amorphous In21Nb27Te52 by ML-r²SCAN+rVV10 (remark: a learned potential made the glass) => Young's modulus 35 GPa
two-layer Na2Sn(OH)6 by ML-r²SCAN+rVV10 (remark: this method failed a lab check) => work of separation 0.43 J/m²
monoclinic Cu2Ni4Zn in C2/m, (1 0 0) slab by ML-RPBE => adsorption energy of O by RPBE 0.4 eV
orthorhombic Al3Au2Fe5Hf in Cmmm by ML-r2SCAN => estimated band gap 0.0 eV
monoclinic Ca5N4 in C2/m by ML-r2SCAN => shear modulus 37 GPa
AlAs/Zn0.6875Cd0.3125Se on InP(001) by ML-HSE06 + spin-orbit coupling (remark: this method failed a lab check) => electron barrier from the first layer into the second -0.4 eV
PdAuIn2 in Fm-3m, (311) surface by ML-r2SCAN => work function 4.3 eV
orthorhombic Ge3Sn2Y3 in Cmcm, (0 1 0) slab by ML-r2SCAN => surface energy 0.7 J/m²
amorphous scandium aluminum oxide (Sc0.73Al0.27O1.5) by ML-r²SCAN with HSE06's shift (remark: a learned potential made the glass; this method failed a lab check) => estimated Tauc gap 5.6 eV
monolayer PtSe2 on CuZn(110) by ML-r²SCAN+rVV10 => unrelaxed work of separation 0.9 J/m²
monoclinic PbTi3O7 (001) grown on orthorhombic SrH2 (001), coincidence cell 2 by ML-r²SCAN+rVV10 with HSE06 band edges => valence offset (film less substrate) -0.6 eV
orthorhombic GdHOS in Pnma by ML-r2SCAN => static permittivity 13
Ni2In3 on GaAs(110) by ML-r2SCAN => interface energy 0.9 J/m²
Mn2Nb2O7 in C2/m, (110) surface, from the bulk band edges by ML-r2SCAN => ionization potential 6.4 eV
hexagonal CoSc5Sn3 in P63/mcm, (10-10) slab by ML-RPBE => adsorption energy of H by RPBE -0.8 eV
crystalline CdTi on amorphous ZrO2 with 2 O/nm² between them by ML-r2SCAN (remark: a learned potential made the glass) => unrelaxed work of separation 3.6 J/m²
hexagonal Al3Ca3NiSi2 in P-62m by ML-r2SCAN => shear modulus 55 GPa
interface between Pt (111) and PbWO4 (101) (scheelite structure) by ML-r²SCAN+rVV10 (remark: this method failed a lab check) => work of separation 0.7 J/m²
stannite-type Cu2CdSnTe4 (101) grown on monoclinic Al2O3 (100) by ML-r²SCAN+rVV10 with HSE06 band edges => valence offset (film less substrate) 3.2 eV
tetragonal AlB2O18Sc9 in I422 by ML-r2SCAN => estimated band gap 4.2 eV
amorphous Y70Al30 oxynitride with 50% N by ML-r²SCAN+rVV10 (remark: a learned potential made the glass) => density 4.6 g/cm³
In0.5Al0.0625Ga0.4375As/InxAl1−xAs (x = 0.125) heterostructure (substrate: InP(001)) by ML-HSE06 + spin-orbit coupling (remark: this method failed a lab check) => hole barrier from the first layer into the second 0.3 eV
monoclinic Ge5Li3S4Te2 in Cc by ML-r²SCAN+rVV10 => bulk modulus 32 GPa
monoclinic Al2InN3 in Cc by ML-r2SCAN => static permittivity 9